Read every value below as a machine-learned estimate of what the stated method would give, not as a calculation or measurement. Some random noise has been added.

The short answer is that the surrogate r2SCAN segregation energy (negative when the best interface site is more stable than a site inside the semiconductor) for a single W interstitial at the boundary between Si(001) and a film of amorphous Hf0.5Zr0.5O1.45N0.36 (remark: an idealized interface; a learned potential made the glass) is -0.8 eV.
The short answer is that the surrogate HSE06 binding energy (separated minus paired, all defects neutral) for a single Co atom replacing N as a nearest neighbour of one Mo atom in place of a host Si atom in orthorhombic Si2N2O is 1.62 eV.
With exchange and correlation described by surrogate HSE06, the complex binding energy (sum of the two neutral formation energies minus that of the neutral pair) for the 1NN complex of Sb occupying one Al site with the Hf_Al substitutional defect in θ-Al2O3 is 0.8 eV.
The table lists the surrogate HSE06 neutral-pair binding energy (positive when the pair is more stable than its separate neutral parts) for a defect pair in germanium with a single O atom replacing Ge next to an extra Hf atom between lattice sites as 3.2 eV.
